Surrogate-model predictions (not calculations).

Crystal & Theory & Remark & Barrier height for holes going from the first layer to the second layer [eV] \\
\hline
interface of β-In0.25Ga1.75O3 with β-Al1.5Ga0.5O3 on β-Ga2O3(001) & an ML model of a dielectric-dependent hybrid + spin-orbit coupling & this method failed a lab check & 0.28 \\
interface of Sr0.5Pb0.5TiO3 with Ba0.5Ca0.5Sn0.75Ge0.25O3 on PbZr0.75Ti0.25O3(001) & an ML model of a dielectric-dependent hybrid + spin-orbit coupling & this method failed a lab check & 1.47 \\